Calculated results with some random noise added

1. polar orthorhombic HfO2 (Pca21), O vacancy next to Al occupying one Hf site: approximate HSE06 association energy for Al_Hf(0) + v_O(+2) → Al_Hf–v_O(+2) 0.71 eV